compound & space group & system & functional & E_f [eV] \\
\hline
AlHf4Pt8 & F-43m & neutral Pt vacancy, Pt-rich & ML-r2SCAN meta-GGA & 1.41 \\
ordered Ba0.5Sr0.5GeO3 & P4/nmm, No. 129 & neutral vacant Ba site, Ba-rich regime & ML-r2SCAN meta-GGA & 9.56 \\
Mo3O7 & C2/c & neutral O vacancy, O-rich & ML-r²SCAN+U & 4.37 \\
vanadium(III) sulfide (V2S3) & P6_322, No. 182 & neutral vacant S site, S-rich regime & ML-r2SCAN meta-GGA & 3.13 \\
Sr8PtIn2 intermetallic & C2/m, No. 12 & neutral vacant Sr site, Sr-rich regime & ML-r2SCAN meta-GGA & 0.94 \\
NiIrP (nickel iridium phosphide) & P4/nmm, No. 129 & neutral vacant P site, P-rich regime & ML-r2SCAN meta-GGA & 3.22 \\
CdCu2O3 (cadmium copper oxide) & Cmmm, No. 65 & neutral vacant Cd site, Cd-rich regime & ML-r2SCAN meta-GGA & 3.48 \\
YNi2Ga intermetallic & P6_3/mmc, No. 194 & neutral vacant Y site, Y-rich regime & ML-r2SCAN meta-GGA & 4.04 \\
RbAlBP2O8(OH) & P2_1/c, No. 14 & neutral vacant O site, O-rich regime & ML-r²SCAN+U & 4.37 \\
SrLaMgFeO6 & R3, No. 146 & neutral vacant O site, O-rich regime & ML-r²SCAN+rVV10 & 2.36 \\
Sc2Cu2Zn intermetallic & P4_2/mnm, No. 136 & neutral vacant Sc site, Sc-rich regime & ML-r2SCAN meta-GGA & 2.57 \\
Fe6AlTe3 (iron aluminum telluride) & Cmcm, No. 63 & neutral vacant Te site, Te-rich regime & ML-r2SCAN meta-GGA & 2.00 \\
Na6Ba2SrTe6 (sodium barium strontium telluride) & R-3, No. 148 & neutral vacant Sr site, Sr-rich regime & ML-r²SCAN+rVV10 & 6.48 \\
Na8ZrNb7Se16 (sodium zirconium niobium selenide) & R3m, No. 160 & neutral vacant Se site, Se-rich regime & ML-r2SCAN meta-GGA & 3.68 \\
AgMg2GaS4 (silver magnesium gallium sulfide) & I-42m, No. 121 & neutral vacant Ag site, Ag-rich regime & ML-r2SCAN meta-GGA & 1.65 \\
NdSmGa2O6 (neodymium samarium gallium oxide) & P2_1/m, No. 11 & neutral vacant O site, O-rich regime & ML-r2SCAN meta-GGA & 5.57 \\